Compound, Space group, Case, Functional, Remark, Result
2L-AuGaS3, -, -, ML-r2SCAN+rVV10, this method failed a lab check, work of adhesion 0.268 J/m^2
1L-PtTe2 on an AuAl2 (111) electrode, -, -, ML-r2SCAN+rVV10 with HSE06 band edges, this method failed a lab check, Schottky barrier height for electrons 0.79 eV
CrNaRb2Cl6, Fm-3m, -, ML-r2SCAN+U+rVV10, -, mh 2.77 m₀
1L-PtS2 on a Sn (101) electrode, -, -, ML-r2SCAN+rVV10 with HSE06 band edges, this method failed a lab check, Schottky barrier height for electrons 0.78 eV
Mo2C/AlN (0001) Schottky contact, -, -, ML-DFT (r2SCAN), -, energy per unit interface area 2.39 J/m^2
In (101) in contact with LaGaO3 (100) (orthorhombic perovskite structure), -, -, ML-r2SCAN+rVV10 with HSE06 band edges, -, Schottky barrier height for electrons 1.69 eV
Hg2CaO3, P63/mcm, -, ML-DD-RSH-CAM with spin-orbit coupling, -, estimated bandgap 3.54 eV
Sr2IrAu3Ga4, P-4m2, -, ML-DFT (r2SCAN), -, heat of formation -0.62 eV per atom
Ga2Ru4ScMg, P-6m2, -, ML-DFT (r2SCAN), -, bulk elastic modulus 160 GPa
Mg7HgTe8, F-43m, "migration of the magnesium interstitial, ion charge: 2, path: the easiest", ML-r2SCAN+rVV10 on a learned potential's paths, -, diffusion energy barrier 0.81 eV
K2Na5F, P-3m1, -, ML-DFT (r2SCAN), -, G 4.10 GPa
GaNi2Ac3O9, P-3m1, -, ML-hybrid DFT (HSE06), -, estimated bandgap 0.00 eV
Cu3MgFe2O8, R-3m, "Cu and Fe on each other's sites, charge: 0", ML-r2SCAN+U, -, formation energy of a close antisite pair 0.07 eV
MnReRuO6, P42/mnm, "Mn and Ru on each other's sites, charge: 0", ML-DFT (r2SCAN), -, formation energy of a close antisite pair 0.82 eV
amorphous Si25Ge11Se47Te17, -, -, ML-r2SCAN with HSE06's shift, a learned potential made the glass; this method failed a lab check, estimated Tauc bandgap Eg 1.53 eV
AuY5, P4/mmm, -, ML-DFT (r2SCAN), -, G 27.1 GPa
AlMo6W2, C2/m, -, ML-DFT (r2SCAN), -, Drude plasma frequency 3.92 eV
NiAl (110) in contact with LiTaO3 (11−20) (lithium niobate structure), -, -, ML-r2SCAN+rVV10, this method failed a lab check, interfacial work of separation 1.28 J/m^2
AgAu(OH)2, P1, "H migration by the vacancy mechanism, path: the easiest", ML-r2SCAN on a learned potential's paths, -, diffusion energy barrier 0.68 eV
I41/a SrMoO4(001) on Fm-3m BaS(100), -, -, ML-r2SCAN+rVV10 with HSE06 band edges, -, band offset VBM(SrMoO4) − VBM(BaS) -2.67 eV
β-Al0.25Ga1.75O3/β-Al0.75In0.5Ga0.75O3 on β-Al0.25Ga1.75O3(−201), -, -, an ML model of a dielectric-dependent hybrid + spin-orbit coupling, this method failed a lab check, band offset CBM(β-Al0.75In0.5Ga0.75O3) − CBM(β-Al0.25Ga1.75O3) -0.01 eV
VSnPt2Se6, P3m1, -, ML-r2SCAN+rVV10, -, G 24.4 GPa
solid solution of zinc in aluminum at a temperature of 900 K, -, -, ML-DFT (r2SCAN), -, grain boundary segregation free energy -0.16 eV
2L-GeBi2S4, -, -, ML-r2SCAN+rVV10, this method failed a lab check, work of adhesion 0.285 J/m^2
AgF4, P21/c, -, ML-hybrid DFT (HSE06), -, estimated bandgap 2.23 eV
(104)-oriented Ga3ZnTi4 surface, P4/mmm, -, "ML-BEEF-vdW, on RPBE's structures", -, E_ads(O) from BEEF-vdW -2.60 eV
amorphous Ge23Sn5Te72, -, -, ML-DFT (r2SCAN), a learned potential made the glass, εs 32.1
amorphous Ti61Te29Pb10 oxide, -, -, ML-r2SCAN+rVV10, a learned potential made the glass, modulus of elasticity 73 GPa
Ge4SeS3, P-1, Nd on Ge's site, ML-r2SCAN+rVV10 with HSE06 band edges, further charges may be stable; 4f levels left out, ε(+1/0) − Ev 1.58 eV
amorphous 42.6HfO2·39.1ZrO2·18.3Al2O3, -, -, ML-r2SCAN with HSE06's shift, a learned potential made the glass; this method failed a lab check, estimated Tauc bandgap Eg 5.37 eV
ErSb/6H-SiC (0001) Schottky contact, -, -, ML-DFT (r2SCAN), -, energy per unit interface area 1.76 J/m^2
Ga2MgN2, P63/mmc, "neutral vacancy on the nitrogen sublattice, N-rich", ML-DFT (r2SCAN), -, ΔEf 3.24 eV